Task: estimate the ML-r2SCAN+rVV10 result for a (101) slab of Ge16Pd4Te3 in I4/mmm.
Answer: surface energy 0.74 J m⁻²

Q: What does ML-r2SCAN give for a (111) slab of Si2Tc5W in I4/mcm?
A: The surface energy is 2.67 J m⁻².

Task: estimate the ML-PBEsol result for a (10-13) slab of AuZnZr in P63mc.
Answer: surface energy 1.68 J m⁻²

Task: estimate the ML-r2SCAN result for a (02-21) slab of N in R-3m.
Answer: surface energy 0.03 J m⁻²

Task: estimate the ML-r2SCAN result for a (310) slab of As4IrLa5 in I4/m.
Answer: surface energy 0.70 J m⁻²

Q: What does ML-r2SCAN give for a (112) slab of PbPtTa in Pnma?
A: The surface energy is 0.83 J m⁻².

Q: What does ML-r2SCAN give for the (100) surface of Sc4GaTe3 in I4/mmm?
A: The surface energy is 0.54 J m⁻².

Task: estimate the ML-r2SCAN result for a (001) slab of NiO6V2 in P-1.
Answer: surface energy 0.60 J m⁻²

Q: What does ML-r2SCAN give for a (10-12) slab of kappa-phase FeW4Zr9?
A: The surface energy is 2.13 J m⁻².

Q: What does ML-r2SCAN give for a (311) slab of InIr4Y in F-43m?
A: The surface energy is 1.86 J m⁻².

Q: What does ML-r2SCAN+rVV10 give for a (111) slab of As2Li3Mg2PZn in F-43m?
A: The surface energy is 0.72 J m⁻².

Task: estimate the ML-r2SCAN result for a (0001) slab of Li2S6Sb2Sn in P-3.
Answer: surface energy 0.07 J m⁻²

Task: estimate the ML-r2SCAN result for a (211) slab of Ir5Si4 in P4/m.
Answer: surface energy 1.55 J m⁻²

Task: estimate the ML-r2SCAN+rVV10 result for a (20-1) slab of Ag2AuIn3O6 in C2/m.
Answer: surface energy 1.06 J m⁻²

Q: What does ML-r2SCAN give for the (0001) surface of K2Ca4SiAs2 in P-3m1?
A: The surface energy is 0.18 J m⁻².

Task: estimate the ML-r2SCAN result for a (0001) slab of Al2Fe2Ir in P-3m1.
Answer: surface energy 2.00 J m⁻²

Q: What does ML-r2SCAN give for a (211) slab of Cs2O6PaV in Fm-3m?
A: The surface energy is 0.46 J m⁻².

Task: estimate the ML-r2SCAN result for a (11-21) slab of Ca2Mg12Pt7 in P-6.
Answer: surface energy 1.05 J m⁻²

Q: What does ML-r2SCAN give for a (20-21) slab of N4O6Re3V18 in P63/mmc?
A: The surface energy is 2.44 J m⁻².

Task: estimate the ML-r2SCAN result for a (100) slab of B4GaSnTa4 in P-1.
Answer: surface energy 1.14 J m⁻²

Q: What does ML-r2SCAN give for a (110) slab of C3ClO3Tc in I-43m?
A: The surface energy is 0.07 J m⁻².

Task: estimate the ML-r2SCAN result for a (0001) slab of CGeTaV in P-3m1.
Answer: surface energy 2.28 J m⁻²

Task: estimate the ML-r2SCAN+rVV10 result for a (112) slab of BiO4P in I41/a.
Answer: surface energy 0.77 J m⁻²

Task: estimate the ML-r2SCAN+rVV10 result for a (210) slab of Bi2Na3Sb in P21/c.
Answer: surface energy 0.39 J m⁻²